These calculated values have been blurred a little, so none is exact.

Approximate DFT-HSE06 | a H–Ga defect pair (Hᵢ–Ga_Si) in diamond cubic Si | pairing energy (> 0 is attractive) for neutral defects | about 1.87 eV
When vacancy-assisted diffusion of substitutional Cd on Zn sites in zincblende ZnS (F4̄3m, charge state -2) is treated with approximate DFT-HSE06, the E_mig for 3D diffusion is about 1.39 eV.
For interfacial As-site Bi in the In₀.₂₅Ga₀.₇₅As/GaAs(001) heterostructure (sheet concentration of 0.78×10¹⁴ atoms/cm²), approximate DFT-r2SCAN gives the E(solute at interface) − E(solute in bulk In₀.₂₅Ga₀.₇₅As) as about -0.05 eV.
Within the approximate DFT-r2SCAN approximation, the unrelaxed interfacial separation energy per unit area for a crystalline TiC/Al₂O₃ gate stack, with 2 O/nm² at the interface (remark: a learned potential made the glass) takes the value about 3.08 J/m².
According to approximate r²SCAN+rVV10 with HSE06 band edges, the ΔEc (BN relative to WTeS) for the 2D heterostructure BN/WTeS equals about 3.3 eV.
We report the approximate r²SCAN+rVV10 with HSE06 band edges EF − Ev at the interface for the Co₂MnSi(111) [Fm3̄m]/AgCuS(100) [Cmcm] interface (remark: this method failed a lab check: a barrier's change between two metals on one substrate) as about 0.2 eV.
[approximate HSE06+SOC] The ΔEc (GaAs relative to In₀.₁₂₅Ga₀.₈₇₅As) for the InGaAs (12.5% In)/GaAs heterojunction (substrate: GaAs(001)) is 0.13 eV.
The metastable E_CBM - E(-/2-) that approximate DFT-HSE06 assigns to a Ge–Ge defect pair (GeAl–GeAl) in alpha-Al₂O₃ (R3̄c) is 2.76 eV.
Entry for substitutional Tl on Ge or Si sites at the Si₀.₇₅Ge₀.₂₅/Si(001) interface (sheet concentration of 0.84×10¹⁴ atoms/cm²) (remark: the alloy is an ordered stand-in): approximate DFT-r2SCAN E(solute at interface) − E(solute in bulk Si₀.₇₅Ge₀.₂₅) = about 0.1 eV.
This section concerns cadmium sitting on aluminum or gallium sites where the Al₀.₂₅Ga₀.₇₅N layer meets the underlying GaN(0001) (sheet concentration of 2.85×10¹⁴ atoms/cm²), whose E(solute at interface) − E(solute in bulk Al₀.₂₅Ga₀.₇₅N) in approximate DFT-HSE06 is about 0.0 eV.
Estimated diffusion activation energy Q for Mo migration by the vacancy mechanism in Al (Fm-3m, fcc, on Al's site, paired with a vacancy of Al) (approximate DFT-r2SCAN): about 3.2 eV.
Method: approximate DFT-r2SCAN; property: E_mig for 3D diffusion; structure: Mnᵢ migration in diamond-cubic Ge (Fd3̄m, charge state +2, unpaired electrons: 5); value: about 0.14 eV.
Within the approximate DFT-r2SCAN approximation, the unrelaxed interfacial separation energy per unit area for a Ru₃Al/HfO₂ gate stack (remark: a learned potential made the glass) takes the value about 2.40 J/m².
If you need the ΔEc (Cu₂WS₄ relative to PbFI) for the 2D heterostructure Cu₂WS₄/PbFI, approximate r²SCAN+rVV10 with HSE06 band edges gives 0.4 eV.
For Pm-3m LaAlO3(110) on Pmc21 InGaN2(100) [wurtzite (11-20)], we find the approximate r²SCAN+rVV10 with HSE06 band edges ΔEc (LaAlO₃ relative to InGaN₂) to be 1.83 eV.
Approximate DFT-r2SCAN predicts the diffusion activation energy Q for Ti migration by the vacancy mechanism in Ta (Im-3m, bcc, on Ta's site, paired with a vacancy of Ta) to be 4.18 eV.
With approximate DFT-HSE06, the metastable E(0/-) - E_VBM for Hf-site Sr (SrHf) in monoclinic HfO₂ (remark: the host may rearrange around Sr_Hf(0)) is 1.0 eV.
System: the F interstitial at the interface between Si₀.₅Ge₀.₅ and the Si(001) substrate (sheet concentration of 1.69×10¹⁴ atoms/cm²) (remark: the alloy is an ordered stand-in); functional: approximate DFT-HSE06; E(solute at interface) − E(solute in bulk Si₀.₅Ge₀.₅): -0.07 eV.
